Estimates, from a fitted model

# ML-estimated heat of formation [eV/atom]; ML-estimated Debye temperature [K]; ML-estimated coefficient of linear thermal expansion [10⁻⁶/K]; ML-estimated melting point T_m [kelvin]; ML-estimated thermal conductivity [W/(m K)]
BiIO2: -1.0, 186, 17.8, 1056, 1.42
VPd: -0.20, 398, 9.9, 1841, 36.2
Sr3Zn5Lu2O11 (space group F-43m): -2.7, 382, 10.2, 1958, 2.53
H2S2: -0.12, 220, 30.2, 258, 2.67
LaAl0.26Fe4.74: -0.04, 311, 10.8, 1458, 8.8
YC: -0.56, 460, 9.1, 2322, 15.6
TbRbI: -1.0, 133, 29.1, 1158, 0.99
In3Os7 (space group C2/m): 0.25, 266, 7.5, 1967, 9.8
CaZr: 0.04, 237, 13.5, 1303, 23.9
Ti0.778Fe0.028Mn0.252Al0.942: -0.41, 526, 12.4, 1622, 15.1
Ir2Pt7: 0.07, 259, 8.3, 1917, 46.6
Sc2FeSi: -0.63, 438, 11.4, 1633, 5.1
Zr3V2: -0.05, 202, 7.7, 1534, 9.7
HfAu: -0.59, 251, 9.1, 2119, 36.9
Pd3Se4: -0.31, 211, 10.7, 998, 7.7
Cu3AuO2: -0.47, 152, -0.2, 1339, 3.73